| Compound | Symmetry | Functional | Zero-point energy correction [meV atom⁻¹] |
|---|---|---|---|
| orthorhombic Al₂Y₅ | #72 | ML-r2SCAN meta-GGA | 25 |
| orthorhombic Sr₂SbAlS₅ | #36 | ML-r2SCAN meta-GGA | 35 |
| hexagonal Pd₃La₇ | #186 | ML-r2SCAN meta-GGA | 14 |
| tetragonal ordered Mg₀.₅Zn₀.₅Se | #115 | ML-r2SCAN+rVV10 | 32 |
| CaYAuS3 | Pnma | ML-r2SCAN meta-GGA | 32 |
| Sc2OBr3 | C2/m | ML-r2SCAN+rVV10 | 38 |
| monoclinic MoAgO₃F | #11 | ML-r2SCAN meta-GGA | 60 |
| orthorhombic Ba₂OS | #36 | ML-r2SCAN meta-GGA | 29 |
| MgTiRh2 | P4/mmm | ML-r2SCAN meta-GGA | 38 |
| rhombohedral NiCoIn₂Ca₃O₉ | #167 | ML-r2SCAN+U | 60 |
| tetragonal BeCdS₂ | #122 | ML-r2SCAN meta-GGA | 52 |
| RbLaS2 | R-3m | ML-r2SCAN+rVV10 | 27 |